Surrogate-model predictions

Formula, Theory, Remark, Work of separation [J/m²]
Pt2Ge3(001) on a CaWO4(101) substrate, ML-predicted r2SCAN+rVV10, this method failed a lab check: work of separation, 0.6
Nb3Au(100) on an YGe(001) substrate, ML-predicted r2SCAN+rVV10, -, 3
LaSn3(100) on a NiB(010) substrate, ML-predicted r2SCAN+rVV10, -, 2.2
Cu2GeTe3(010) on a GaSb(100) substrate, ML-predicted r2SCAN+rVV10, this method failed a lab check: work of separation, 1